amorphous Hf10Si12Se78; an ML model of a learned potential; mass density: 4.03 g/cm3
amorphous HfO2 covered by HfIr3; ML-DFT-r2SCAN (remark: a learned potential made the glass; this method failed a lab check); effective workfunction Φ_eff: 4.29 eV
PtCuBiSe3 in P212121, orthorhombic, neutral selenium vacancy defect (VSe), in the selenium-rich limit; ML-DFT-r2SCAN; E_form: 2.12 eV
Sr2NaSiH in P63/mmc, hexagonal; ML-HSEsol; E_f: -0.34 eV atom⁻¹
Au3Pt2In5La3Sr2 in Amm2, orthorhombic; ML-DFT-r2SCAN; E_f: -0.89 eV atom⁻¹
interface between amorphous Y0.6Si0.4O1.7 and SiGe3; ML-r2SCAN with hybrid band edges (remark: a learned potential made the glass; this method failed a lab check); conduction band offset of the insulator with respect to the semiconductor: 2.87 eV
PtAl2/Si(110) stack; ML-r2SCAN with HSE06 band edges (remark: this method failed a lab check); electron Schottky barrier: 0.69 eV
CaB2C2 in I4/mcm, tetragonal, calcium vacancy defect (VCa), at the chemical potential limit most favorable to the defect; ML-r2SCAN with HSE06 band edges (remark: further charges may be stable); defect formation energy at mid-gap: 3.98 eV
amorphous Mo63Ni24P13; ML-DFT-r2SCAN (remark: a learned potential made the glass); mass density: 9.27 g/cm3
Immm Na2PtO2(001) on Immm Sr2PdO3(101), fit 2; ML-r2SCAN+rVV10 with HSE06 band edges; valence band offset of the film with respect to the substrate: 0.16 eV
Ga3Zn2Mg4La3Ca6Ba2 in P4/mmm, tetragonal; ML-DFT-r2SCAN; ω_p: 2.41 eV
Fe9Hf2Th in R-3m, rhombohedral; ML-DFT-r2SCAN; incompressibility: 144 GPa
Sn4Rh in P3121, trigonal; ML-r2SCAN+rVV10; incompressibility: 85 GPa
In2AgLiSe4 in I-4, tetragonal, neutral silver vacancy defect (VAg), in the silver-rich limit; ML-r2SCAN+rVV10; E_form: 1.09 eV
Hf2Cl in Pbcn, orthorhombic, (121) facet; an ML model of the study of adsorption in HSE06+D4 (starting from r2SCAN's structures); H* adsorption energy ΔE_ads (hybrid DFT, HSE06+D4): -1.10 eV
Ni6Fe6ZrGe2B2 in P-62m, hexagonal, (0001) facet; ML-DFT (LDA); γ_surf: 2.42 J m⁻²
amorphous SiO2 covered by LuAg; ML-DFT-r2SCAN (remark: a learned potential made the glass); unrelaxed work of separation: 2.19 J m⁻²
lead dioxide (PbO2) in P42/mnm, tetragonal, aluminum on the lead site (AlPb); ML-PBE0 (remark: further charges may be stable); (+1/0) donor level above the valence band: 0.22 eV
KGeAsS5 in Pbam, orthorhombic; ML-r2SCAN+rVV10 (remark: without LO-TO splitting); highest phonon wavenumber at q = 0 (without LO–TO splitting): 482 cm⁻¹
WCu3La4O12 in P63/mmc, hexagonal; ML-r2SCAN+U; modulus of rigidity: 48.5 GPa
tetragonal CdZnTe2(100) [zincblende (110)] with a palmierite-type Ba3P2O8(01-15) overlayer; ML-r2SCAN+rVV10 with HSE06 band edges; valence band offset of the film with respect to the substrate: -2.91 eV
Sc2Rh in P42/mnm, neutral Sc vacancy, Sc-rich; ML-DFT-r2SCAN; E_form: 2.05 eV
Ga5PtSc3 in P-62m, hexagonal, (10-12) facet; ML-RPBE; CO adsorption energy (RPBE): -1.10 eV
zirconium dichloride (ZrCl2) in R-3m, rhombohedral; ML-r2SCAN+rVV10; incompressibility: 37.8 GPa
YPt2/N-terminated diamond(001) stack; ML-DFT-r2SCAN; areal energy density of the interface: 2.89 J m⁻²
Ni7Co2O10 in P-1; ML-r2SCAN+U; electron band mass: 3.3 m_e
ZrSc2As3 in I4/mmm, tetragonal; ML-DFT-r2SCAN; incompressibility: 104 GPa
amorphous 72.3SiO2-13B2O3-14.7GeO2 (mol%); ML-r2SCAN with HSE06's shift (remark: a learned potential made the glass; this method failed a lab check); estimated band gap energy by the Tauc method: 6.59 eV
RuAl(110)–corundum-structured Al2O3(11−20) interface; ML-r2SCAN+rVV10 with HSE06 band edges; electron Schottky barrier: 3.40 eV
F-43m AlAs(110) on Fm-3m SnTe(111); ML-r2SCAN+rVV10 (remark: this method failed a lab check); work of separation: 0.44 J m⁻²
amorphous Al2O3 covered by Sc3Ga, with 4.5 interfacial O atoms per nm²; ML-DFT-r2SCAN (remark: a learned potential made the glass); unrelaxed work of separation: 3.32 J m⁻²
rubidium tetrachlorogallate (RbGaCl4) in Pnma, orthorhombic, (100) facet; ML-r2SCAN+rVV10; γ_surf: 0.17 J m⁻²